Estimates, from a fitted model

# ML-estimated band gap [eV]; ML-estimated temperature of fusion [K]; ML-estimated characteristic Debye temperature [K]; ML-estimated optical dielectric constant
Pr2Fe5H7C4O14: 2.43 1000 397 3.5
SrBaAg2P2: 1.10 1400 265 11
La4TiCr2NiO12: 2.29 2400 484 5.0
CdAg₂P₂S₁.₈Te₄.₂: 1.41 820 159 9
CdSc₂Te₄: 0.80 1400 182 9
In₀.₂Ga₀.₈As₀.₃P₀.₇: 2.01 1400 370 10
GeIn₂K₂Se₆: 2.30 960 164 5.1
EuS₄V: 1.13 1300 244 8
Sr2GdPtO6: 2.12 2200 368 4.8
RhSbSe: 0.74 1600 329 19
Cu₀.₄₈Ag₀.₀₂GePb₁.₇₅S₄: 1.55 1000 205 8
NaTm(SeO3)2 (space group Pnma): 5.08 1100 314 3.2
LuMn0.92Sn0.08O3 (space group P63cm): 1.34 2100 433 4.7
Nb₃Sb₃H₆C₁₀O₂₀: 2.94 670 266 3.6
K₆Sn₁.₃Hf₀.₇Se₇: 2.15 1100 165 4.0
Au₀.₀₂Sc₁.₉₈S₃: 2.12 1900 408 6.9
SnSe₀.₇₉S₀.₂₁: 0.90 1000 194 16
BiO₈S₂V: 2.27 970 338 3.7
NaLu(AsS3)2: 2.23 920 228 5.9
BiO₈SbSr₄: 2.83 1800 374 4.3
AgSbF4: 4.42 570 189 2.8
HgTb₂Te₄: 0.75 1400 149 9
Ca₅N₅Nb: 2.20 1900 480 5.5
EuO₈SbV₂: 2.12 1600 424 4.8